{"formula": "CdGe2I6", "sg": "P-31m, #162", "xc": "ML-HSE06 hybrid DFT", "predicted VBM–CBM gap [eV]": 2.68}
{"formula": "LiMgTa2O4F", "sg": "P-6c2", "xc": "ML-HSE06 hybrid DFT", "predicted VBM–CBM gap [eV]": 2.62}
{"formula": "titanium selenide (Ti3Se4)", "sg": "P-3m1, #164", "xc": "ML-HSE06 hybrid DFT", "predicted VBM–CBM gap [eV]": 0.00}
{"formula": "BiTmTe4S2", "sg": "Pm, #6", "xc": "ML-HSE06 hybrid DFT", "remark": "4f levels left out", "predicted VBM–CBM gap [eV]": 0.49}
{"formula": "K2Eu3Ga4Bi3O6F15", "sg": "P21/m", "xc": "ML-HSE06 hybrid DFT", "predicted VBM–CBM gap [eV]": 0.34}
{"formula": "Ba36N11HTe18", "sg": "C2, #5", "xc": "ML-HSEsol", "predicted VBM–CBM gap [eV]": 1.19}
{"formula": "ZrTi3Pd2O12", "sg": "P2221", "xc": "ML-HSE06 hybrid DFT", "predicted VBM–CBM gap [eV]": 2.58}
{"formula": "Co2GeTe5", "sg": "P63/mmc, #194", "xc": "ML-HSE06 hybrid DFT", "predicted VBM–CBM gap [eV]": 0.00}
{"formula": "BiHf16YH22O14", "sg": "P-1, #2", "xc": "ML-HSE06 hybrid DFT", "predicted VBM–CBM gap [eV]": 0.05}
{"formula": "TaICl4", "sg": "Pmmn, #59", "xc": "ML-HSEsol", "predicted VBM–CBM gap [eV]": 2.64}
{"formula": "calcium gallium nitride (Ca2GaN)", "sg": "Cmcm, #63", "xc": "ML-HSE06 hybrid DFT", "predicted VBM–CBM gap [eV]": 0.00}
{"formula": "rubidium barium arsenide (RbBaAs3)", "sg": "C2/m, #12", "xc": "ML-HSE06 hybrid DFT", "predicted VBM–CBM gap [eV]": 1.07}
{"formula": "zinc beryllium telluride (Zn2Be3Te5)", "sg": "C2, #5", "xc": "ML-G0W0 with spin-orbit coupling", "predicted VBM–CBM gap [eV]": 2.96}
{"formula": "Mg8LiRb4TeI3Cl16", "sg": "P1, #1", "xc": "ML-HSEsol", "predicted VBM–CBM gap [eV]": 4.33}
{"formula": "BiMoO3", "sg": "P-1", "xc": "ML-HSE06 hybrid DFT", "predicted VBM–CBM gap [eV]": 0.23}
{"formula": "barium hafnium tungsten oxide (BaHfWO6)", "sg": "P312, #149", "xc": "ML-HSE06 hybrid DFT", "predicted VBM–CBM gap [eV]": 4.81}